## R-3m SrCN2(01-12) on Pna21 ZnCl2(010)
ML-r²SCAN+rVV10 with HSE06 band edges results
valence band offset of the film with respect to the substrate: 1.83 eV

## P-3m1 TiS2(0001) on R-3m MgAl2Se4(0001)
ML-r²SCAN+rVV10 with HSE06 band edges results
valence band offset of the film with respect to the substrate: -0.18 eV

## MgO(100) (Fm-3m) on top of MgTe(10-10) (P63mc), coincidence cell 2
ML-r²SCAN+rVV10 with HSE06 band edges results
valence band offset of the film with respect to the substrate: -1.87 eV

## Rb2S(110) (Fm-3m) on top of ZnO(11-20) (P63mc), coincidence cell 2
ML-r²SCAN+rVV10 with HSE06 band edges results
valence band offset of the film with respect to the substrate: 1.21 eV

## P63mc AlN(10-10) on F-43m GaAs(110)
ML-r²SCAN+rVV10 with HSE06 band edges results
valence band offset of the film with respect to the substrate: -2.32 eV

## ZnF2(100) (P42/mnm) on top of YOF(0001) (R-3m)
ML-r²SCAN+rVV10 with HSE06 band edges results
valence band offset of the film with respect to the substrate: -1.89 eV

## Amm2 BaTiO3(100) on Pnma YF3(101)
ML-r²SCAN+rVV10 with HSE06 band edges results
valence band offset of the film with respect to the substrate: 3.35 eV

## CuI(100) (F-43m) on top of MgSiAs2(110) (I-42d)
ML-r²SCAN+rVV10 with HSE06 band edges results
valence band offset of the film with respect to the substrate: 0.34 eV

## MgMoN2(0001) (P63/mmc) on top of ZrMo2O8(20-1) (C2/c)
ML-r²SCAN+rVV10 with HSE06 band edges results
valence band offset of the film with respect to the substrate: 3.91 eV

## CdSe(11-20) (P63mc) on top of La2O3(01-11) (P-3m1)
ML-r²SCAN+rVV10 with HSE06 band edges results
valence band offset of the film with respect to the substrate: 1.02 eV

## R-3m KHoS2(0001) on P63/mmc Na3As(0001)
ML-r²SCAN+rVV10 with HSE06 band edges results
remark: 4f levels left out
valence band offset of the film with respect to the substrate: -1.80 eV

## BaSnO3(100) (Pm-3m) on top of YNiSb(110) (F-43m)
ML-r²SCAN+rVV10 with HSE06 band edges results
valence band offset of the film with respect to the substrate: -3.20 eV

## SrCN2(01-12) (R-3m) on top of Mg3NF3(100) (Pm-3m)
ML-r²SCAN+rVV10 with HSE06 band edges results
valence band offset of the film with respect to the substrate: 0.26 eV

## BN(0001) (P63/mmc) on top of BaSiF6(11-20) (R-3m)
ML-r²SCAN+rVV10 with HSE06 band edges results
valence band offset of the film with respect to the substrate: 3.76 eV

## CaCd2P2(0001) (P-3m1) on top of SiC(110) (F-43m)
ML-r²SCAN+rVV10 with HSE06 band edges results
valence band offset of the film with respect to the substrate: 0.87 eV

## Al2O3(0001) (R-3c) on top of NaMgAs(001) (P4/nmm)
ML-r²SCAN+rVV10 with HSE06 band edges results
valence band offset of the film with respect to the substrate: -3.29 eV